Values estimated by a neural network for materials that may not exist.

## La3GaSe6 [C2]
ML-r2SCAN, quasi-harmonic to first order results
r2SCAN-calculated average linear thermal expansivity at T = 300 K: 11.8 ppm/°C